Surrogate-model predictions for materials that may not exist (not first-principles results)

At the ML-r2SCAN+rVV10 level, La6Ge2Au3Te (C2/m) shows an atomisation energy per atom including spin-orbit effects of 4.9 eV atom⁻¹.